Estimates, from a fitted model

Columns: ML-estimated high-frequency dielectric constant; ML-estimated dielectric constant; ML-estimated Debye temperature [kelvins]
Ba3Ti2O7 4.36 32 374
YbSn₂ClF₆ 2.82 13 217
monoclinic Sr₂Y₂W₄O₁₃ [C2/m] 6.2 19 417
Fe0.19Mg0.76S 5.5 14 443
Ge₀.₀₈Si₀.₉₂C 6.6 10 1058
CsFe(WO₄)₂ 3.53 10 244
rhombohedral KVS₂ [R3̄m] 6.1 11 328
La₂Mn₀.₈Sn₀.₂CoO₆ 5.6 19 390
K₃FeS₃ 3.86 8 229
RuSb3 23.7 34 269
rhombohedral HfSe₂S₆ [R3] 6.1 10 185
TlHgSbSe2 11.8 42 127
Zn₂As₆O₁₇ 3.33 9 446
MoH3Br9 4.45 5.8 121
ZrF₃ (zirconium trifluoride) 3.05 7.5 310
Bi(DyO₂)₃ 4.42 19 337